Estimated by a model fitted to DFT

| crystal | space group | case | method | remark | result |
|---|---|---|---|---|---|
| cubic Sc2O3 | Ia-3 | single Ni interstitial as a nearest neighbour of an interstitial Li atom | ML-estimated HSE06 | - | neutral-state association energy 0.46 eV |
| HfZrO4 | Pc | P on O's site next to W on Hf's site, an ordered alloy | ML-estimated HSE06 | shallow levels aren't counted | location of ε(+5/+3) above the valence band edge 2.07 eV |
| rock-salt MgO | - | nearest-neighbour configuration of the C_O substitutional defect and substitutional Al on the Mg site | surrogate HSE06 | - | complex binding energy, Al_Mg(+1) + C_O(-2) → Al_Mg–C_O(-1) 1.7 eV |
| hafnon, HfSiO4 | - | nickel atom at an interstitial site beside yttrium on the silicon site | ML-HSE06 | - | neutral binding energy 3.35 eV |
| rutile GeO2 | P42/mnm | S substituting for O next to Ag at a site normally held by Ge | estimated HSE06 | - | binding energy associated with Ag_Ge(+1) + S_O(+4) → Ag_Ge–S_O(+5) 4.33 eV |
| wurtzite AlN | P63mc | Hf on Al's site next to Na on Al's site | ML-HSE06 | - | binding energy (positive if they attract) (Hf_Al(+1) + Na_Al(-2) → Hf_Al–Na_Al(-1)) 1.23 eV |
| zinc-blende SiC | - | Cl_i-F_i complex | surrogate HSE06 | shallow levels aren't counted | transition level above valence band (+2/0) 0.46 eV |
| c-Si | - | complex of interstitial C and a Si atom at an interstitial site | ML-estimated HSE06 | - | reaction energy gain for C_i(0) + Si_i(+1) → C_i–Si_i(+1) 3.22 eV |
| hexagonal La2O3 | - | 1NN complex of the As-on-O substitution with substitutional Y on the La site | ML-HSE06 | - | binding energy (positive if they attract) (As_O(+1) + Y_La(0) → As_O–Y_La(+1)) 0.47 eV |
| InGaAs2 | - | interstitial Si atoms in the -2 charge state, ordered zinc-blende | estimated r2SCAN | - | migration barrier 0.79 eV |
| zincite (ZnO) | - | B_Zn-Sn_Zn pair | ML-HSE06 | - | defect-pair binding energy for B_Zn(+1) + Sn_Zn(+1) + e⁻ → B_Zn–Sn_Zn(+1) 0.43 eV |
| cubic ZnTe | - | N_Te-Zr_Zn pair | surrogate HSE06 | - | binding energy (positive if they attract) (N_Te(-1) + Zr_Zn(0) → N_Te–Zr_Zn(-1)) 0.56 eV |
| α-quartz SiO2 | - | Na at an interstitial site and substitutional Be on the Si site on neighbouring sites | estimated HSE06 | - | defect-pair binding energy for Be_Si(-2) + Na_i(+1) → Be_Si–Na_i(-1) 2.87 eV |
| zinc-blende CdTe | - | In(i) in the +1 charge state | ML-r2SCAN | - | rate-limiting migration barrier 0.94 eV |
| β-Ga2O3 | - | complex of K at an interstitial site and substitutional C on the O site at nearest-neighbour separation | surrogate HSE06 | - | binding energy with the Fermi level at mid-gap -0.77 eV |
| rutile TiO2 | - | Ni interstitial with charge +4 | estimated HSE06 | - | long-range migration barrier 1.75 eV |
| wurtzite GaN | - | Y replacing a Ga atom beside Mn at a Ga site | ML-HSE06 | shallow levels aren't counted | +1/0 charge-state transition energy above the VBM 0.88 eV |
| bixbyite In2O3 | - | Nb(i) in the +5 charge state | estimated r2SCAN | - | migration barrier 1.64 eV |
| beta-Si3N4 | P63/m | Ti-on-Si substitution next to Ti on the Si sublattice | ML-estimated HSE06 | - | binding energy for E_F pinned at the valence band's top 0.09 eV |
| sapphire (Al2O3) | - | Cl at an interstitial site in the first coordination shell of an extra Be atom between lattice sites | ML-estimated HSE06 | - | binding energy in the neutral charge state 2.02 eV |
| diamond | - | substitutional Ge on the C site paired with an extra Li atom between lattice sites at nearest-neighbour distance | ML-estimated HSE06 | - | pair binding energy at total charge +1 0.27 eV |
| CaF2 | Fm-3m | nearest-neighbour pair of a single Co interstitial and an extra Mn atom between lattice sites | estimated HSE06 | shallow levels aren't counted | transition level above valence band (+3/+2) 3.75 eV |
| InP | F-43m | Sr(In) diffusing via V(In) with charge -4, zinc-blende | surrogate r2SCAN | - | kinetic barrier to long-range diffusion 2.03 eV |
| monoclinic HfO2 | P21/c | vacancy on the O site beside substitutional Mo on the Hf sublattice | estimated HSE06 | - | energy released by the reaction Mo_Hf(-1) + v_O(-1) → Mo_Hf–v_O(-2) 1.44 eV |